| compound | symmetry | theory | E_form [eV atom⁻¹] |
|---|---|---|---|
| Ba6Nb2PAu3S12 | Fddd | ML-r2SCAN+rVV10 | -1.59 |
| Y2AlNi15Pt5 | P2_1/m | ML-r2SCAN | -0.33 |